- Cd$_3$Rh/amorphous SiO$_2$: ML-r²SCAN (remark: a learned potential made the glass; this method failed a lab check) effective work function (EWF) 3.75 eV